- cubic Mn1 O27 Sr26 [Fm-3m], temperature: 300: ML-r²SCAN mean κ_lat at room temperature with no phonon–isotope scattering (r2SCAN phonon BTE) 4.2 W m⁻¹ K⁻¹
- cubic silver oxide [Pn-3m]: ML-r²SCAN+rVV10 mean κ_lat at room temperature with no phonon–isotope scattering (r2SCAN phonon BTE) 1.99 W m⁻¹ K⁻¹
- Al7Ge2H7Se12S4 [P1]: ML-r²SCAN mean κ_lat at room temperature with no phonon–isotope scattering (r2SCAN phonon BTE) 2.38 W m⁻¹ K⁻¹
- orthorhombic Ga3 Li1 P2 Se2 [Fmm2]: ML-r²SCAN+rVV10 mean κ_lat at room temperature with no phonon–isotope scattering (r2SCAN phonon BTE) 18.9 W m⁻¹ K⁻¹
- orthorhombic Ba2 O7 Ta2 [Imma]: ML-r²SCAN+rVV10 mean κ_lat at room temperature with no phonon–isotope scattering (r2SCAN phonon BTE) 2.91 W m⁻¹ K⁻¹
- MgZrN2 [P3m1], temperature: 300: ML-r²SCAN mean κ_lat at room temperature with no phonon–isotope scattering (r2SCAN phonon BTE) 22.9 W m⁻¹ K⁻¹
- cubic C3 Sc4 [I-43d], temperature: 300: ML-r²SCAN mean κ_lat at room temperature with no phonon–isotope scattering (r2SCAN phonon BTE) 11.2 W m⁻¹ K⁻¹
- orthorhombic Ag2 Ge1 Se2 Te1 [Cmc2_1]: ML-r²SCAN+rVV10 mean κ_lat at room temperature with no phonon–isotope scattering (r2SCAN phonon BTE) 0.39 W m⁻¹ K⁻¹
- tetragonal In2 Se2 Te1 [I4_1md]: ML-r²SCAN+rVV10 mean κ_lat at room temperature with no phonon–isotope scattering (r2SCAN phonon BTE) 1.24 W m⁻¹ K⁻¹
- AgNpTl2S4 [I-42m]: ML-r²SCAN+rVV10 mean κ_lat at room temperature with no phonon–isotope scattering (r2SCAN phonon BTE) 0.48 W m⁻¹ K⁻¹
- tetragonal ordered ZnTe0.5S0.5 [P-4m2], T = 300 K: ML-r²SCAN+rVV10 isotopically pure κph 13.3 W m⁻¹ K⁻¹
- rhombohedral As2 Ba1 Mg6 Si2 [R-3m]: ML-r²SCAN+rVV10 mean κ_lat at room temperature with no phonon–isotope scattering (r2SCAN phonon BTE) 4.2 W m⁻¹ K⁻¹
- Cu2HgSiSeS3 [Cm]: ML-r²SCAN mean κ_lat at room temperature with no phonon–isotope scattering (r2SCAN phonon BTE) 1.32 W m⁻¹ K⁻¹
- C7H3Li2NO4 [C2/c], at 300 K: ML-r²SCAN+rVV10 isotopically pure κph 2.17 W m⁻¹ K⁻¹
- RbS6H2 [Pmn21], at 300 K: ML-r²SCAN+rVV10 isotopically pure κph 0.50 W m⁻¹ K⁻¹
- monoclinic Pt1 S4 Sn1 [P2/m], temperature: 300: ML-r²SCAN+rVV10 mean κ_lat at room temperature with no phonon–isotope scattering (r2SCAN phonon BTE) 28.5 W m⁻¹ K⁻¹
- monoclinic Ba1 K1 O7 Si2 Y1 [P2_1/c], T = 300 K: ML-r²SCAN isotopically pure κph 1.65 W m⁻¹ K⁻¹
- NaSm2RuO6 [P21/c], at 300 K: ML-r²SCAN isotopically pure κph 3.3 W m⁻¹ K⁻¹
- triclinic Bi6 S5 Si3 Te10 [P-1], T = 300 K: ML-r²SCAN+rVV10 isotopically pure κph 0.54 W m⁻¹ K⁻¹
- orthorhombic ordered Zn0.5Hg0.5SnS2 [Pnma]: ML-r²SCAN+rVV10 mean κ_lat at room temperature with no phonon–isotope scattering (r2SCAN phonon BTE) 0.88 W m⁻¹ K⁻¹
- Al3TlAs2O9 [P-1], at 300 K: ML-r²SCAN isotopically pure κph 2.82 W m⁻¹ K⁻¹
- Sr3SbP2 [P-62m]: ML-r²SCAN+rVV10 mean κ_lat at room temperature with no phonon–isotope scattering (r2SCAN phonon BTE) 3.05 W m⁻¹ K⁻¹
- monoclinic Al2 Be1 N4 Sn1 [P2_1], T = 300 K: ML-r²SCAN isotopically pure κph 37 W m⁻¹ K⁻¹
- orthorhombic Ag3 S4 Sb1 [Pmn2_1], T = 300 K: ML-r²SCAN isotopically pure κph 0.38 W m⁻¹ K⁻¹